According to ML-r²SCAN+rVV10, AlBaDyS4 (P21/m, no. 11) has a cohesive energy of 5.33 eV/atom.
According to ML-r²SCAN+rVV10, AlSiTi (Fdd2, no. 43) has a cohesive energy of 4.99 eV/atom.